Estimates for ideal, clean interfaces

InAs (100) grown on LaN (100) | ML-estimated r2SCAN+rVV10 | ideal work of separation: 1.05 J/m^2
TmMg (110) grown on Dy (10$\bar{1}$0) | ML-estimated r2SCAN+rVV10 | ideal work of separation: 1.95 J/m^2
P4/mmm TiAl(110) on Pa-3 CuS2(100) | ML-estimated r2SCAN+rVV10 | ideal work of separation: 3.73 J/m^2
F-43m AlAs(100) on P-4m2 Ga2AsP(001) [zincblende (100)] | ML-estimated r2SCAN+rVV10 | ideal work of separation: 3.02 J/m^2